Fe10H10N4OS (space group P-1, no. 2) was studied in ML-r²SCAN+rVV10, where its hole mass equals 12.4 m_e.

HfY2Ag (space group P4/mmm) was studied in ML-r²SCAN, where its shear modulus equals 32.3 GPa.